Estimates, from a fitted model

Columns: ML-estimated band gap [electron-volts]; ML-estimated characteristic Debye temperature [K]; ML-estimated melting temperature T_m [K]
La₁₂SiO₂₀ = 5.5, 370, 2300
Sr₃.₄Ce₀.₆Bi₃ = 0.31, 170, 1600
Fe₀.₀₉Cr₁.₉₁O₃ = 2.7, 680, 2300
Mg2Sb0.95Ge0.05 = 0.68, 280, 1200
Bi₂Te₁.₂₆S₁.₇₄ = 0.28, 180, 960
NaScS₈Sn₃ = 1.8, 270, 1100
ZnSnAs₀.₀₆P₁.₉₄ = 1.6, 360, 1200
Cu₅GeS₆ = 1.2, 310, 1100
Mg₂TeSe = 3.5, 220, 1500
LiEu0.96Sr0.04AsS3 = 1.8, 250, 1000
FeCl₂.₉₆F₀.₀₄ = 2.2, 210, 570
Mg2Si0.97Ge0.03Se4 = 2.8, 280, 1300
Br₆K₂Pd = 1.6, 140, 690
Sr₀.₅Ca₀.₅NaRe₃O₁₂ = 3.8, 260, 910
Na₂Mo₂H₆Pb₁₁O₂₂ = 3.2, 190, 900
Rb2BiO3 = 1.6, 200, 1000